Estimated by a model fitted to DFT

Within ML-HSE06 hybrid DFT, the Li_Al–Li_Al pair in theta-aluminum(III) oxide (remark: shallow levels aren't counted) is found to have a transition level above valence band (+2/+1) of 0.02 eV.
Fe migration by the vacancy mechanism in HfO2 (space group Pca21) (polar orthorhombic, on Hf's site, paired with a vacancy of Hf, charge 0) was studied in ML-estimated r2SCAN meta-GGA, where its migration barrier equals 2.7 eV.